Estimates for ideal, clean interfaces

orthorhombic SrHfO3(010) on a cubic ZnAl2O4(100) substrate
functional: ML-r2SCAN+rVV10
interface separation energy: 2.5 J/m2

tetragonal Pd4S(110) on a tetragonal FeNi(101) substrate
functional: ML-r2SCAN+rVV10
interface separation energy: 3.5 J/m2